{"compound": "Be in Ta at 850 K", "method": "ML-r²SCAN", "Gibbs energy of GB segregation [eV]": -1.79}
{"compound": "S in Rh at 550 K", "method": "ML-r²SCAN", "Gibbs energy of GB segregation [eV]": -1.58}
{"compound": "Au in Ta at 700 K", "method": "ML-r²SCAN", "Gibbs energy of GB segregation [eV]": -0.53}
{"compound": "Ta with Al in solid solution (700 K)", "method": "ML-r²SCAN", "Gibbs energy of GB segregation [eV]": -0.63}
{"compound": "Rh with F in solid solution (750 K)", "method": "ML-r²SCAN", "Gibbs energy of GB segregation [eV]": -1.36}
{"compound": "Ru with Au in solid solution (400 K)", "method": "ML-r²SCAN", "Gibbs energy of GB segregation [eV]": -0.73}
{"compound": "N in Pt at 700 K", "method": "ML-r²SCAN", "Gibbs energy of GB segregation [eV]": -0.35}
{"compound": "Cu with Tl in solid solution (900 K)", "method": "ML-r²SCAN", "Gibbs energy of GB segregation [eV]": -0.72}
{"compound": "Cu with Sr in solid solution (450 K)", "method": "ML-r²SCAN", "Gibbs energy of GB segregation [eV]": -1.99}
{"compound": "Cu with Be in solid solution (500 K)", "method": "ML-r²SCAN", "Gibbs energy of GB segregation [eV]": -0.41}
{"compound": "Cu with Br in solid solution (500 K)", "method": "ML-r²SCAN", "Gibbs energy of GB segregation [eV]": -1.15}
{"compound": "Al with Pt in solid solution (900 K)", "method": "ML-r²SCAN", "Gibbs energy of GB segregation [eV]": -0.55}
{"compound": "Ta with Mn in solid solution (550 K)", "method": "ML-r²SCAN", "Gibbs energy of GB segregation [eV]": -0.71}
{"compound": "Cr in Ru at 800 K", "method": "ML-r²SCAN", "Gibbs energy of GB segregation [eV]": -0.18}
{"compound": "Y in Pd at 400 K", "method": "ML-r²SCAN", "Gibbs energy of GB segregation [eV]": -0.52}
{"compound": "Pt dissolved in Co (hcp) at 650 K", "method": "ML-r²SCAN", "Gibbs energy of GB segregation [eV]": -0.24}
{"compound": "Ag with Zr in solid solution (400 K)", "method": "ML-r²SCAN", "Gibbs energy of GB segregation [eV]": -0.19}
{"compound": "Al with F in solid solution (550 K)", "method": "ML-r²SCAN", "Gibbs energy of GB segregation [eV]": -0.76}
{"compound": "Zn in Al at 500 K", "method": "ML-r²SCAN", "Gibbs energy of GB segregation [eV]": -0.16}
{"compound": "Cl in W at 700 K", "method": "ML-r²SCAN", "Gibbs energy of GB segregation [eV]": -2.80}
{"compound": "Rh with Sc in solid solution (600 K)", "method": "ML-r²SCAN", "Gibbs energy of GB segregation [eV]": -0.47}
{"compound": "Ir with Ni in solid solution (900 K)", "method": "ML-r²SCAN", "Gibbs energy of GB segregation [eV]": -0.21}
{"compound": "Ni with La in solid solution (700 K)", "method": "ML-r²SCAN", "Gibbs energy of GB segregation [eV]": -2.20}
{"compound": "Cd in Pd at 600 K", "method": "ML-r²SCAN", "Gibbs energy of GB segregation [eV]": -0.15}
{"compound": "Mo with C in solid solution (650 K)", "method": "ML-r²SCAN", "Gibbs energy of GB segregation [eV]": -2.25}
{"compound": "Na in Rh at 850 K", "method": "ML-r²SCAN", "Gibbs energy of GB segregation [eV]": -0.72}
{"compound": "K in Ag at 650 K", "method": "ML-r²SCAN", "Gibbs energy of GB segregation [eV]": -0.81}
{"compound": "Cd dissolved in Co (hcp) at 900 K", "method": "ML-r²SCAN", "Gibbs energy of GB segregation [eV]": -0.58}
{"compound": "W with Mn in solid solution (500 K)", "method": "ML-r²SCAN", "Gibbs energy of GB segregation [eV]": -0.67}
{"compound": "Ir with O in solid solution (450 K)", "method": "ML-r²SCAN", "Gibbs energy of GB segregation [eV]": -1.44}
{"compound": "Ni with Tl in solid solution (800 K)", "method": "ML-r²SCAN", "Gibbs energy of GB segregation [eV]": -0.96}